{"compound": "monoclinic CsCrBr3 (cesium chromium tribromide)", "space_group": "#15", "method": "ML-r2SCAN+U+rVV10 and HSE06", "low-frequency dielectric constant": 6.7}
{"compound": "Zr15PoO32", "space_group": "P4/ncc", "method": "ML-r2SCAN, with HSE06's ε∞", "low-frequency dielectric constant": 39.4}